{"compound": "RbNaMnCr2O6", "space_group": "#1", "method": "ML-r²SCAN+U", "me* [mₑ]": 8}
{"compound": "film of crystalline Zr3AlC4 on a-HfSiO4, interfacial oxygen 4.5 nm⁻²", "method": "ML-r²SCAN", "remark": "a learned potential made the glass", "work of separation with slabs frozen at the interface geometry [J/m2]": 2.0}
{"compound": "K6Mg5Br2F14", "space_group": "#16", "method": "ML-HSE", "predicted E_gap [eV]": 6.2}
{"compound": "Y6In2BiO", "space_group": "#139", "method": "ML-r²SCAN", "predicted E_gap [eV]": 0.0}